# Properties predicted by machine learning for real and hypothetical materials

With ML-r2SCAN, we obtain for an isolated P impurity in zirconium (space group P6/mmm) a heat of solution from its element of -1.58 eV. With ML-r2SCAN, we obtain for a dilute Co solute in W (space group Pm-3n) a heat of solution from its element of 0.76 eV. Calculations on an isolated Co impurity in aluminum (space group Fm-3m) with ML-r2SCAN yield a heat of solution from its element of -0.71 eV. Calculations on an isolated Sn impurity in omega-hafnium with ML-r2SCAN yield a heat of solution from its element of -0.74 eV. With ML-r2SCAN, we obtain for an isolated Al impurity in A15 molybdenum a heat of solution from its element of -0.65 eV. Calculations on an isolated W impurity in fcc scandium with ML-r2SCAN yield a heat of solution from its element of 1.18 eV. Calculations on an isolated Rh impurity in manganese (space group I-43m) with ML-r2SCAN yield a heat of solution from its element of -1.08 eV. Calculations on an isolated Al impurity in bcc vanadium with ML-r2SCAN yield a heat of solution from its element of -0.75 eV. With ML-r2SCAN, we obtain for a dilute Ag solute in Ti (space group P63/mmc) a heat of solution from its element of 0.43 eV. Calculations on an isolated La impurity in antimony (space group R-3m) with ML-r2SCAN+rVV10 yield a heat of solution from its element of -1.26 eV. Calculations on an isolated Ir impurity in gold (space group Fm-3m) with ML-r2SCAN yield a heat of solution from its element of 1.30 eV. With ML-r2SCAN+rVV10, we obtain for an isolated As impurity in bismuth (space group C2/m) a heat of solution from its element of 0.22 eV. Calculations on an isolated Ti impurity in α-tantalum with ML-r2SCAN yield a heat of solution from its element of 0.30 eV. Calculations on an isolated Mn impurity in rhenium (space group P63/mmc) with ML-r2SCAN yield a heat of solution from its element of 0.22 eV. Calculations on an isolated Ag impurity in phosphorus (space group Cmce) with ML-r2SCAN+rVV10 yield a heat of solution from its element of 1.28 eV. With ML-r2SCAN, we obtain for a dilute Ca solute in Pt (space group Fm-3m) a heat of solution from its element of -2.30 eV.